# Predictions of a model fitted to DFT for possibly hypothetical materials

Crystal; Theory; Remark; Result
AlP₀.₄₃₇₅As₀.₅₆₂₅/Al₀.₅₆₂₅In₀.₄₃₇₅As heterojunction, coherently strained to (001)-oriented GaAs₀.₈₁₂₅P₀.₁₈₇₅; ML-HSE06 + SOC; this method failed a lab check; valence band step from In₀.₄₃₇₅Al₀.₅₆₂₅As to AlAs₀.₅₆₂₅P₀.₄₃₇₅ -0.63 eV
CdSe/Cd₀.₉₃₇₅Hg₀.₀₆₂₅Se heterojunction, coherently strained to (110)-oriented AlAs₀.₁₂₅Sb₀.₈₇₅; ML-HSE06 + SOC; this method failed a lab check; valence band step from Hg₀.₀₆₂₅Cd₀.₉₃₇₅Se to CdSe -0.04 eV
GaAs/Al₀.₆₂₅In₀.₃₇₅P heterojunction, coherently strained to (001)-oriented Si; ML-HSE06 + SOC; this method failed a lab check; valence band step from In₀.₃₇₅Al₀.₆₂₅P to GaAs 0.86 eV
AlAs0.3125Sb0.6875/InP on InP(110); ML-HSE06 + SOC; this method failed a lab check; valence band step from InP to AlAs₀.₃₁₂₅Sb₀.₆₈₇₅ 0.69 eV
GaSb₀.₆₈₇₅As₀.₃₁₂₅/In₀.₅Ga₀.₅As₀.₁₂₅P₀.₈₇₅ heterojunction, coherently strained to (001)-oriented AlSb; ML-HSE06 + SOC; this method failed a lab check; valence band step from In₀.₅Ga₀.₅As₀.₁₂₅P₀.₈₇₅ to GaAs₀.₃₁₂₅Sb₀.₆₈₇₅ 0.48 eV
ZnS/Zn0.125Mg0.875S on In0.375Al0.625As(001); ML-HSE06 + SOC; this method failed a lab check; valence band step from Zn₀.₁₂₅Mg₀.₈₇₅S to ZnS 1.00 eV
Ga₀.₈₇₅In₀.₁₂₅N/Zn₀.₈₇₅Mg₀.₁₂₅O heterojunction, coherently strained to (10−10)-oriented GaN; ML-HSE06 + SOC; this method failed a lab check; valence band step from Mg₀.₁₂₅Zn₀.₈₇₅O to In₀.₁₂₅Ga₀.₈₇₅N 0.15 eV
AlP₀.₈₁₂₅As₀.₁₈₇₅/In₀.₈₇₅Al₀.₁₂₅As₀.₂₅P₀.₇₅ heterojunction, coherently strained to (001)-oriented GaP; ML-HSE06 + SOC; this method failed a lab check; valence band step from In₀.₈₇₅Al₀.₁₂₅As₀.₂₅P₀.₇₅ to AlAs₀.₁₈₇₅P₀.₈₁₂₅ -0.84 eV
Al₀.₆₂₅Ga₀.₃₇₅As₀.₃₁₂₅P₀.₆₈₇₅/Ga₀.₄₃₇₅In₀.₅₆₂₅P heterojunction, coherently strained to (001)-oriented AlP; ML-HSE06 + SOC; this method failed a lab check; valence band step from In₀.₅₆₂₅Ga₀.₄₃₇₅P to Al₀.₆₂₅Ga₀.₃₇₅As₀.₃₁₂₅P₀.₆₈₇₅ -0.32 eV
In₀.₁₂₅Ga₀.₈₇₅As₀.₁₈₇₅Sb₀.₈₁₂₅/In₀.₁₂₅Al₀.₅₆₂₅Ga₀.₃₁₂₅As₀.₅Sb₀.₅ heterojunction, coherently strained to (001)-oriented InP; ML-HSE06 + SOC; this method failed a lab check; valence band step from In₀.₁₂₅Al₀.₅₆₂₅Ga₀.₃₁₂₅As₀.₅Sb₀.₅ to In₀.₁₂₅Ga₀.₈₇₅As₀.₁₈₇₅Sb₀.₈₁₂₅ 0.59 eV
Zn0.6875Cd0.3125S0.8125Te0.1875/MgS on GaSb(001); ML-HSE06 + SOC; this method failed a lab check; valence band step from MgS to Zn₀.₆₈₇₅Cd₀.₃₁₂₅S₀.₈₁₂₅Te₀.₁₈₇₅ 1.45 eV
Al0.3125Ga0.6875As0.3125Sb0.6875/Hg0.0625Zn0.9375Te on AlSb(001); ML-HSE06 + SOC; this method failed a lab check; valence band step from Hg₀.₀₆₂₅Zn₀.₉₃₇₅Te to Al₀.₃₁₂₅Ga₀.₆₈₇₅As₀.₃₁₂₅Sb₀.₆₈₇₅ 0.50 eV
In₀.₁₂₅Al₀.₅₆₂₅Ga₀.₃₁₂₅Sb/InAs heterojunction, coherently strained to (110)-oriented InAs; ML-HSE06 + SOC; this method failed a lab check; valence band step from InAs to In₀.₁₂₅Al₀.₅₆₂₅Ga₀.₃₁₂₅Sb 0.50 eV
GaSb₀.₁₂₅As₀.₈₇₅/Ge heterojunction, coherently strained to (001)-oriented Si; ML-HSE06 + SOC; this method failed a lab check; valence band step from Ge to GaAs₀.₈₇₅Sb₀.₁₂₅ -0.37 eV
InP₀.₆₂₅As₀.₃₇₅/GaSb₀.₆₈₇₅P₀.₃₁₂₅ heterojunction, coherently strained to (001)-oriented GaAs; ML-HSE06 + SOC; this method failed a lab check; valence band step from GaP₀.₃₁₂₅Sb₀.₆₈₇₅ to InAs₀.₃₇₅P₀.₆₂₅ -0.74 eV
Si0.9375Ge0.0625/Si0.78125Ge0.1875Sn0.03125 on Si0.625Ge0.375(001); ML-HSE06 + SOC; this method failed a lab check; valence band step from Si₀.₇₈₁₂₅Ge₀.₁₈₇₅Sn₀.₀₃₁₂₅ to Si₀.₉₃₇₅Ge₀.₀₆₂₅ -0.10 eV